At the ML-r²SCAN+rVV10 with HSE06 band edges level, R-3m MgB9N(0001) covered by Fm-3m SrF2(110) shows a VBM of the film relative to the substrate of -5.2 eV.
According to ML-r²SCAN+rVV10 with HSE06 band edges, R-3m Ca2AsI(0001) covered by Fm-3m SrF2(111) has a VBM of the film relative to the substrate of -4.4 eV.
According to ML-r²SCAN+rVV10 with HSE06 band edges, Pmc21 AlGaN2(010) [wurtzite (10-10)] covered by 6H SiC(10-10), fit 3 has a VBM of the film relative to the substrate of 1.3 eV.
At the ML-r²SCAN+rVV10 with HSE06 band edges level, Pnnm FeAs2(010) on Fm-3m KCl(100) shows a VBM of the film relative to the substrate of 1.7 eV.
At the ML-r²SCAN+rVV10 with HSE06 band edges level, Fm-3m MgSe(100) on P-43m Cu3NbSe4(100) shows a VBM of the film relative to the substrate of 0.1 eV.
According to ML-r²SCAN+rVV10 with HSE06 band edges, C2/c V2Se9(110) covered by P-3m1 CaMg2Bi2(0001) has a VBM of the film relative to the substrate of 1.4 eV.
According to ML-r²SCAN+rVV10 with HSE06 band edges, F-43m CdS(110) covered by I4/mmm BaO2(001) has a VBM of the film relative to the substrate of 0.2 eV.
According to ML-r²SCAN+rVV10 with HSE06 band edges, Fm-3m LiCl(100) on P63/mmc MoS2(0001) has a VBM of the film relative to the substrate of -2.2 eV.